Task: estimate the ML-r²SCAN result for AlMnTa6 in Pm-3, no. 200.
Answer: estimated electronic band gap 0.0 eV

Task: estimate the ML-r2SCAN+U result for Ni2ZrO4 in P4/mmm.
Answer: average linear thermal expansion coefficient at 300 K 8 ppm/°C

Q: What does ML-r2SCAN+U give for Co2CuVF7 in P32?
A: The average electron effective mass is 4 m₀.

Q: What does ML-DD-RSH-CAM give for Pa on Sn's site in SnPa2O7 in Pa-3 (remark: further charges may be stable)?
A: The (-/0) charge transition level above the VBM is 5.1 eV.

Task: estimate the ML-r²SCAN result for KCs3N4O12 in P4332, no. 212 (T = 300 K).
Answer: lattice thermal conductivity κ_pure of isotopically pure material 0.5 W/(m·K)

Task: estimate the ML-r²SCAN result for a CaLiAsO4(10-10) slab in R-3, no. 148 (from the bulk band edges).
Answer: ionization energy 6.8 eV

Task: estimate the ML-HSE06 result for amorphous Ge42Se31Te27 (remark: a learned potential made the glass).
Answer: estimated band gap excluding tail states 1.5 eV

Task: estimate the ML-r2SCAN+rVV10 with HSE06 band edges result for N on Te's site in LaBi3Te6 in P21/m (remark: further charges may be stable).
Answer: (-/0) charge transition level above the VBM 0.0 eV

Q: What does ML-r2SCAN+rVV10 give for VTlSe3S in C2/c, no. 15?
A: The average electron effective mass is 1.9 m₀.

Q: What does ML-r2SCAN+rVV10 give for amorphous C57Mg43 oxynitride with 35% N (remark: a learned potential made the glass)?
A: The gravimetric density is 3.2 g/cm^3.

Q: What does ML-r2SCAN+rVV10 give for a TaCa2O3Sb(013) slab in Pnma, no. 62?
A: The specific surface energy is 1.0 J/m^2.

Q: What does ML-HSE06 give for glassy Si–Ta–O–N (27.8 at.% Si, 7.4 at.% Ta, 46.7 at.% O and 18.2 at.% N) (remark: a learned potential made the glass)?
A: The estimated electronic band gap taking tail states into account is 3.4 eV.

Q: What does ML-r2SCAN+rVV10 give for Sb/Bi site exchange in Bi3Ba2Sb2 in C2/m, no. 12 (charge: 0)?
A: The total energy change on exchanging the positions of two nearby atoms is 0.0 eV.

Task: estimate the ML-r2SCAN+rVV10 result for KCa2Sn2Se7 in P1.
Answer: ΔE_f -1.2 eV atom⁻¹

Task: estimate the ML-r2SCAN+rVV10 result for C3H3F3LiSiO3S in P21/c, no. 14.
Answer: average electron effective mass 10 m₀

Task: estimate the ML-r²SCAN result for Si/Sn site exchange in SnSi3O8 in Immm, no. 71 (charge: 0).
Answer: total energy change on exchanging the positions of two nearby atoms -0.2 eV

Task: estimate the ML-r²SCAN result for a-SiO2/a-HfO2 (oxide layer: 75% U + 25% Be) (remark: a learned potential made the glass; this method failed a lab check; the HfO2 is largely crystalline).
Answer: ΔV_th -0.14 V

Q: What does ML-HSE06 give for CaSrCs2I6 in Fm-3m, no. 225?
A: The estimated electronic band gap is 4.8 eV.

Q: What does ML-r2SCAN+rVV10 give for amorphous B43Ga34Al15Sc8 oxide (remark: a learned potential made the glass)?
A: The formation energy is -2.5 eV atom⁻¹.

Task: estimate the ML-r²SCAN result for Mg2Mn in Fm-3m, no. 225.
Answer: bulk resistivity at room temperature 19 μΩ·cm

Q: What does ML-r2SCAN+rVV10 give for OsCsCl6 in R-3m, no. 166?
A: The average electron effective mass is 8 m₀.

Task: estimate the ML-r²SCAN result for a Si3B4(001) slab in P-1, no. 2.
Answer: work function Φ 4.8 eV

Q: What does ML-RPBE give for a Ni3InMn3As5(001) slab in Pm, no. 6?
A: The S adsorption energy (RPBE) is -0.6 eV.

Task: estimate the ML-r2SCAN+rVV10 result for glassy CrTeSe (atomic ratio Cr:Te:Se = 25:53:22) (remark: a learned potential made the glass).
Answer: formation energy -0.2 eV atom⁻¹

Task: estimate the ML-HSE06 + SOC result for the junction between AlGaN (12.5% Al) and In0.0625Al0.4375Ga0.5N, coherently strained to (0001)-oriented GaN (remark: this method failed a lab check).
Answer: CBO (second layer relative to the first layer) 0.2 eV

Q: What does ML-r²SCAN give for glassy Zr–La–Ta–O (17.1 at.% Zr, 8.7 at.% La, 7.7 at.% Ta and 66.5 at.% O) (remark: a learned potential made the glass)?
A: The zero-frequency dielectric constant is 23.

Q: What does ML-r2SCAN+rVV10 give for a VH2 (110)/YBO3 (100) stack (remark: this method failed a lab check)?
A: The work per unit area to separate the interface into two free surfaces is 1.5 J/m^2.

Task: estimate the ML-r2SCAN+rVV10 with HSE06 band edges result for Ar (100)/ZnGa2O4 (100).
Answer: VBO (film relative to the substrate) -2.5 eV

Q: What does ML-r2SCAN with HSE06 band edges give for YPt2 on InP(001) (remark: this method failed a lab check)?
A: The electron injection barrier is 0.1 eV.

Task: estimate the ML-r2SCAN+U result for Fe7Ti3Na15O24 in Pcca, no. 54.
Answer: K_0 88 GPa

Task: estimate the ML-G0W0 with spin-orbit coupling result for MgBeSe2 in Pna21.
Answer: estimated electronic band gap 4.9 eV

Q: What does ML-r2SCAN+rVV10 with HSE06 band edges give for Ba2ZrS4 (001)/LiAlSi (110), lattice match 2?
A: The VBO (film relative to the substrate) is -1.9 eV.